Estimates for ideal, clean interfaces

ML-r2SCAN+rVV10 gives I-42m Cu2HgGeS4(110) on F-43m GaP(110) a work of separation of 0.92 J/m².